LaNi<sub>2</sub>GeN (No. 63) by ML-r²SCAN -> Im ε<sub>inter</sub> at ħω = 2 eV 13.8
CaYSc<sub>4</sub>Fe<sub>2</sub>Au<sub>8</sub> (No. 8) by ML-r²SCAN -> Im ε<sub>inter</sub> at ħω = 2 eV 14.8
Ba2In3Ge (Cm) by ML-r²SCAN -> Im ε<sub>inter</sub> at ħω = 2 eV 21.4
Ti<sub>3</sub>ZnGa<sub>3</sub>Ge<sub>2</sub> (No. 189) by ML-r²SCAN -> Im ε<sub>inter</sub> at ħω = 2 eV 22.1
ReIn3 (P42/mnm) by ML-r²SCAN -> Im ε<sub>inter</sub> at ħω = 2 eV 12.5
Cu4Pt8Rh3Au8Se3 (C2/m) by ML-r²SCAN -> Im ε<sub>inter</sub> at ħω = 2 eV 20.8
Ba<sub>8</sub>CrNiPdO (No. 65) by ML-r²SCAN -> Im ε<sub>inter</sub> at ħω = 2 eV 9.3
Sc8Co2Sn (C2/m) by ML-r²SCAN -> Im ε<sub>inter</sub> at ħω = 2 eV 18.2
La2WMg4Si4 (Immm) by ML-r²SCAN -> Im ε<sub>inter</sub> at ħω = 2 eV 20.1
MgMnVS<sub>4</sub> (No. 44) by ML-r2SCAN+rVV10 -> Im ε<sub>inter</sub> at ħω = 2 eV 2.31
Pd<sub>4</sub>Pt<sub>4</sub>Sn (No. 139) by ML-r²SCAN -> Im ε<sub>inter</sub> at ħω = 2 eV 19.5
ordered SnS<sub>0.5</sub>Se<sub>0.5</sub> (No. 166) by ML-r2SCAN+rVV10 -> Im ε<sub>inter</sub> at ħω = 2 eV 38.4
Cu<sub>2</sub>RhIn (No. 123) by ML-r²SCAN -> Im ε<sub>inter</sub> at ħω = 2 eV 16.7
La<sub>2</sub>CoCuAg (No. 11) by ML-r²SCAN -> Im ε<sub>inter</sub> at ħω = 2 eV 18.1
LaMgSn2 (I41/amd) by ML-r²SCAN -> Im ε<sub>inter</sub> at ħω = 2 eV 24.0
Cu<sub>2</sub>Zn<sub>4</sub>Fe (No. 38) by ML-r²SCAN -> Im ε<sub>inter</sub> at ħω = 2 eV 22.5